Surrogate-model predictions for real and hypothetical materials (not calculations)

orthorhombic KY(TeO₃)₂ in Pnma, (110) slab | ML-r²SCAN | estimated electronic band gap of the surface 3.38 eV